# Output of a DFT surrogate for possibly hypothetical materials (not simulated directly)

ML-r²SCAN with HSE06's shift run on amorphous Si88Sr12 oxide (remark: a learned potential made the glass; this method failed a lab check) finished: predicted Tauc gap energy E_T = 6.9 eV
ML-r²SCAN run on YRh₃Si₂ (Imma), Rh/Si site exchange, charge: 0 finished: site-exchange energy for two neighboring atoms = 3.4 eV
ML-r²SCAN+rVV10 run on AlGaCuSn₂P₅ (P6₃/mmc) finished: ΔH_f = -0.2 eV atom⁻¹
ML-r²SCAN+rVV10 run on MnF₂ homobilayer (remark: this method failed a lab check) finished: interfacial work of separation = 0.34 J m⁻²
ML-r²SCAN with HSE06's shift run on amorphous In29Te48Se23 (remark: a learned potential made the glass; this method failed a lab check) finished: predicted Tauc gap energy E_T = 0.9 eV
ML-r²SCAN run on Ag₂Bi₂PdO₆ (C2/m) finished: ΔH_f = -0.7 eV atom⁻¹
ML-r²SCAN run on TaNi₆In (P4/mmm) finished: G = 99 GPa
ML-r²SCAN run on V₂WSi₂ (P4/mbm) finished: room-temperature resistivity = 46 μΩ-cm
an ML model of a learned potential run on amorphous Ge26As26Cu48 finished: volumetric mass density = 4.7 g/cm3
ML-r²SCAN+rVV10 run on Bi (0001) deposited on Li-terminated LiAlO₂ (101) (remark: this method failed a lab check) finished: ideal work of separation (W_sep) = 0.3 J m⁻²
ML-r²SCAN run on PmSc₃S₂O₉ (P1), neutral Sc vacancy, Sc-rich finished: formation energy = 8.1 eV
ML-r²SCAN+U run on Ca₃ZnCoO₆ (C2/c), Ca/Zn site exchange, charge: 0 finished: site-exchange energy for two neighboring atoms = 1.7 eV
ML-r²SCAN+rVV10 run on BaCe2CuS5 (I4/mcm) finished: predicted band gap = 0.0 eV
ML-r²SCAN+D3 run on glassy Ge–Te (24 at.% Ge and 76 at.% Te) (remark: a learned potential made the glass) finished: per-atom formation energy = 0.1 eV atom⁻¹
ML-HSE06 + spin-orbit coupling run on Sn₀.₀₆₂₅Si₀.₉₃₇₅/Si₀.₈₇₅Ge₀.₀₉₃₇₅Sn₀.₀₃₁₂₅ interface on a (001) Si₀.₂₅Ge₀.₇₅ substrate (remark: this method failed a lab check) finished: band offset VBM(Si₀.₉₃₇₅Sn₀.₀₆₂₅) − VBM(Si₀.₈₇₅Ge₀.₀₉₃₇₅Sn₀.₀₃₁₂₅) = 0.0 eV
ML-r²SCAN+rVV10 run on Rb2Y2Se3Te (P3m1) finished: effective hole mass = 0.7 mₑ
ML-r²SCAN+rVV10 run on monolayer PdS2 on NbC(100) finished: unrelaxed separation energy per unit area = 1.0 J m⁻²
ML-r²SCAN+rVV10 run on glassy BSiPAlOx (B:Si:P:Al = 38:34:16:12) (remark: a learned potential made the glass) finished: volumetric mass density = 2.1 g/cm3
ML-r²SCAN+U run on Nd8Cr7OsO24 (P21/m), at 300 K finished: isotopically pure κ_ph = 5 W/(m·K)
ML-r²SCAN+rVV10 with HSE06 band edges run on SrNb₂O₆ (010) grown on KPrO₂ (101̄4) (remark: 4f levels left out) finished: band offset VBM(SrNb₂O₆) − VBM(KPrO₂) = -0.9 eV
ML-r²SCANh run on PbBa₁₆Be₇O₂₄ (Pm) finished: predicted band gap = 3.5 eV
ML-r²SCAN+rVV10 with HSE06 band edges run on Pm-3n Nb3Pt(111) on P-4m2 HgCdTe2(001) [zincblende (100)] (remark: this method failed a lab check) finished: Φ_Bn = -0.2 eV
ML-r²SCAN+rVV10 with HSE06 band edges run on TiAl (101) deposited on CaMoO₄ (112) finished: Φ_Bn = 0.5 eV
ML-r²SCAN on a learned potential's paths run on LiAmO₂ (Pnma), Oᵢ migration, path: the easiest finished: diffusion energy barrier = 0.6 eV